Estimates from a network trained on simulations for possibly hypothetical materials (not calculations)

Calculations on the pentaniobium trisilicide/SiGe(110) interface with ML-r²SCAN with HSE06 band edges (remark: this method failed a lab check) yield an electron barrier of 0.6 eV.
With ML-r²SCAN with HSE06 band edges, we obtain for the lanthanum dihydride/O-terminated diamond(100) interface (remark: this method failed a lab check) an electron barrier of 3.9 eV.
Calculations on ZrNi on Ga2AsSb(001) with ML-r²SCAN with HSE06 band edges (remark: this method failed a lab check) yield an electron barrier of 0.0 eV.
Calculations on the Rh2Si/diamond(111) interface with ML-r²SCAN with HSE06 band edges (remark: this method failed a lab check) yield an electron barrier of 4.4 eV.
Calculations on the NiGa/aluminum nitride (10-10) interface with ML-r²SCAN with HSE06 band edges (remark: this method failed a lab check) yield an electron barrier of 2.8 eV.
Calculations on the scandium dihydride/zinc oxide (000-1) interface with ML-r²SCAN with HSE06 band edges (remark: this method failed a lab check) yield an electron barrier of 0.1 eV.
With ML-r²SCAN with HSE06 band edges, we obtain for the HfNi2Ga/SiGe(100) interface (remark: this method failed a lab check) an electron barrier of 0.6 eV.
With ML-r²SCAN with HSE06 band edges, we obtain for the nitinol/AlGaAs2(001) interface (remark: this method failed a lab check) an electron barrier of 0.8 eV.
Calculations on the yttrium dihydride/aluminum nitride (10-10) interface with ML-r²SCAN with HSE06 band edges (remark: this method failed a lab check) yield an electron barrier of 2.2 eV.
With ML-r²SCAN with HSE06 band edges, we obtain for the Rh3Te2/gallium antimonide (100) interface (remark: this method failed a lab check) an electron barrier of 0.5 eV.
With ML-r²SCAN with HSE06 band edges, we obtain for the rhodium monoarsenide/cadmium selenide (0001) interface (remark: this method failed a lab check) an electron barrier of 0.1 eV.
With ML-r²SCAN with HSE06 band edges, we obtain for PtGe on Ga2AsSb(110) (remark: this method failed a lab check) an electron barrier of 0.2 eV.
With ML-r²SCAN with HSE06 band edges, we obtain for Zr5Si3 on H-terminated diamond(111) (remark: this method failed a lab check) an electron barrier of 4.5 eV.
With ML-r²SCAN with HSE06 band edges, we obtain for the Ta3Au/AlGaSb2(001) interface (remark: this method failed a lab check) an electron barrier of 0.5 eV.
Calculations on Ni5Ga3 on CdTe(001) with ML-r²SCAN with HSE06 band edges (remark: this method failed a lab check) yield an electron barrier of 0.4 eV.
With ML-r²SCAN with HSE06 band edges, we obtain for the YPt2/Ga2AsP(001) interface (remark: this method failed a lab check) an electron barrier of 0.8 eV.
Calculations on MgIn on c-BN(001) with ML-r²SCAN with HSE06 band edges (remark: this method failed a lab check) yield an electron barrier of 3.0 eV.
With ML-r²SCAN with HSE06 band edges, we obtain for the Mg2La/germanium(111) interface (remark: this method failed a lab check) an electron barrier of 0.5 eV.
Calculations on the YNi3/CdZnTe2(001) interface with ML-r²SCAN with HSE06 band edges (remark: this method failed a lab check) yield an electron barrier of 0.3 eV.
Calculations on the TaNi2/silicon(100) interface, with segregated Se with ML-r²SCAN with HSE06 band edges (remark: this method failed a lab check) yield an electron barrier of 0.4 eV.
Calculations on V3Ir on Ga2AsSb(110) with ML-r²SCAN with HSE06 band edges (remark: this method failed a lab check) yield an electron barrier of 0.1 eV.
Calculations on the tantalum disilicide/3C-SiC(100) interface with ML-r²SCAN with HSE06 band edges (remark: this method failed a lab check) yield an electron barrier of 0.4 eV.
Calculations on the CuZn/silicon(100) interface with ML-r²SCAN with HSE06 band edges (remark: this method failed a lab check) yield an electron barrier of 0.5 eV.
Calculations on the MgCu2/aluminum nitride (000-1) interface with ML-r²SCAN with HSE06 band edges (remark: this method failed a lab check) yield an electron barrier of 2.4 eV.
Calculations on YS on N-terminated diamond(001) with ML-r²SCAN with HSE06 band edges (remark: this method failed a lab check) yield an electron barrier of 3.6 eV.
Calculations on the ErAu/AlGaAs2(001) interface with ML-r²SCAN with HSE06 band edges (remark: this method failed a lab check; 4f levels left out) yield an electron barrier of 0.5 eV.
Calculations on the VPd2/zinc sulfide (110) interface with ML-r²SCAN with HSE06 band edges (remark: this method failed a lab check) yield an electron barrier of 1.4 eV.
Calculations on the TiCu/6H-SiC(0001) interface with ML-r²SCAN with HSE06 band edges (remark: this method failed a lab check) yield an electron barrier of 0.9 eV.
Calculations on the ZrCu5/diamond(111) interface with ML-r²SCAN with HSE06 band edges (remark: this method failed a lab check) yield an electron barrier of 4.1 eV.
Calculations on the V3B2/α-Ga2O3(0001) interface with ML-r²SCAN with HSE06 band edges (remark: this method failed a lab check) yield an electron barrier of 0.1 eV.
Calculations on the ditantalum boride/germanium(110) interface with ML-r²SCAN with HSE06 band edges (remark: this method failed a lab check) yield an electron barrier of 0.5 eV.
Calculations on PdCu on diamond(001) with ML-r²SCAN with HSE06 band edges (remark: this method failed a lab check) yield an electron barrier of 4.3 eV.